| crystal | functional | remark | predicted Tauc gap [eV] |
|---|---|---|---|
| amorphous Hf38La32Zr30 oxide | ML-r2SCAN with HSE06's shift | a learned potential made the glass; this method failed a lab check | 5.31 |
| SiSbSe glass (atomic ratio Si:Sb:Se = 9:16:75) | ML-r2SCAN with HSE06's shift | a learned potential made the glass; this method failed a lab check | 1.42 |
| amorphous Al71Si13Zr11B5 oxide | ML-r2SCAN with HSE06's shift | a learned potential made the glass; this method failed a lab check | 5.69 |
| amorphous Ca73W27 oxynitride with 29% N | ML-r2SCAN with HSE06's shift | a learned potential made the glass; this method failed a lab check | 3.80 |
| amorphous Si76La15Ni9 oxide | ML-r2SCAN with HSE06's shift | a learned potential made the glass; this method failed a lab check | 6.07 |
| amorphous Si22Ni13Ti49Se16 | ML-r2SCAN with HSE06's shift | a learned potential made the glass; this method failed a lab check | 2.88 |
| amorphous Nb6Te80Se14 | ML-r2SCAN with HSE06's shift | a learned potential made the glass; this method failed a lab check | 0.57 |
| NiGeSiSe glass (atomic ratio Ni:Ge:Si:Se = 12:20:19:49) | ML-r2SCAN with HSE06's shift | a learned potential made the glass; this method failed a lab check | 1.38 |
| amorphous Ti59Ta30Nb11 oxide | ML-r2SCAN with HSE06's shift | a learned potential made the glass; this method failed a lab check | 4.14 |
| B–Al–O–N glass (31.9 at.% B, 12.4 at.% Al, 34 at.% O and 21.7 at.% N) | ML-r2SCAN with HSE06's shift | a learned potential made the glass; this method failed a lab check | 5.18 |
| amorphous Si91Ba9 oxynitride with 44% N | ML-r2SCAN with HSE06's shift | a learned potential made the glass; this method failed a lab check | 5.06 |
| Hf–Zr–Al–O–N glass (20.1 at.% Hf, 13.7 at.% Zr, 6.4 at.% Al, 24.5 at.% O and 35.2 at.% N) | ML-r2SCAN with HSE06's shift | a learned potential made the glass; this method failed a lab check | 3.07 |